A fitted model's guesses for real and hypothetical materials (not simulated directly):

[ML-r2SCAN+U] F12 Fe3 Mn1 Ni2 [Cmmm]: hole eff. mass = 21.2 m0
[ML-r2SCAN+rVV10] BaYAgSe3 [C2/m]: hole eff. mass = 0.58 m0
[ML-r2SCAN+U] Cr2 Li5 O10 Zn3 [P1̄]: hole eff. mass = 3.9 m0
[ML-r2SCAN+rVV10] In1 Na1 Te4 Zn2 [I4̄2m]: hole eff. mass = 0.63 m0
[ML-r2SCAN+rVV10] Re2HK5N4 [P4/ncc]: hole eff. mass = 8.4 m0
[ML-r2SCAN+rVV10] Ba2 H4 Hf1 Li1 Pt2 Tl1 [P1]: hole eff. mass = 0.70 m0
[ML-DFT-r2SCAN] ZnPb2CdF8 [Pmmm]: hole eff. mass = 2.60 m0
[ML-DFT-r2SCAN] RbCa2Ta3O10 [P4/mmm]: hole eff. mass = 3.18 m0
[ML-DFT-r2SCAN] Ca1 O3 Pd1 [Cmcm]: hole eff. mass = 2.71 m0
[ML-DFT-r2SCAN] Br7 Cl7 H8 Hf2 N2 Sn2 [P1̄]: hole eff. mass = 3.4 m0
[ML-r2SCAN+rVV10] Be3 P7 Rh7 S11 Zn1 [Cc]: hole eff. mass = 0.85 m0
[ML-r2SCAN+rVV10] C₁₂H₈CdN₄Be₂ [P2₁/c]: hole eff. mass = 3.9 m0
[ML-DFT-r2SCAN] CaLu4ZrN6 [Cmcm]: hole eff. mass = 0.55 m0
[ML-DFT-r2SCAN] Ca6 Fe4 Ga8 O27 Sr3 [P2₁/m]: hole eff. mass = 3.6 m0
[ML-r2SCAN+rVV10] At1 Br3 Cs4 [C2/m]: hole eff. mass = 3.4 m0
[ML-r2SCAN+rVV10] Ga2 Ni1 Se4 [P1]: hole eff. mass = 1.56 m0
[ML-r2SCAN+rVV10] Br4 Cs2 O2 Os1 [I4/mmm]: hole eff. mass = 2.29 m0
[ML-r2SCAN+U] Cr1 Li1 O4 Si1 [Imma]: hole eff. mass = 4.4 m0
[ML-r2SCAN+rVV10] LiVMoO6 [C2/m]: hole eff. mass = 4.3 m0
[ML-DFT-r2SCAN] N2 O1 Sr1 W1 [Pca2₁]: hole eff. mass = 1.21 m0
[ML-DFT-r2SCAN] Be1 Cu2 P4 Si1 [Pmn2₁]: hole eff. mass = 0.45 m0
[ML-DFT-r2SCAN] Ca1 La2 S4 [Cmcm]: hole eff. mass = 1.54 m0
[ML-r2SCAN+rVV10] HfTa2O7 [P63/m]: hole eff. mass = 3.9 m0
[ML-DFT-r2SCAN] Ca2 Cd1 O12 Ti2 Zn1 Zr2 [P4₂]: hole eff. mass = 3.3 m0